Rough figures, taken from calculations and perturbed at random

{"compound": "monoclinic hafnium oxide", "system": "W dopant on a Hf site (W_Hf)", "method": "approximate hybrid DFT (HSE06)", "transition level below conduction band (+2/+1) [eV]": 2.88}
{"compound": "β-Ga2O3", "space_group": "C2/m", "system": "Hf on Ga's site next to a vacancy of Ga", "method": "approximate hybrid DFT (HSE06)", "remark": "Hf_Ga–v_Ga can rearrange into a lower defect; v_Ga can rearrange into a lower defect", "binding energy (positive if they attract) (Hf_Ga(+1) + v_Ga(-3) → Hf_Ga–v_Ga(-2)) [eV]": 0.91}